CsW<sub>2</sub>Bi<sub>2</sub> [I4/mmm] was studied in ML-r2SCAN meta-GGA, where its elastic constant (C33) equals 55 GPa.